Surrogate-model predictions

Crystal & Method & Remark & Work of separation [J/m²] \\
\hline
Pm-3m TiRu(110) on Fm-3m SrSe(100) & ML-predicted r2SCAN+rVV10 & this method failed a lab check: work of separation & 1.46 \\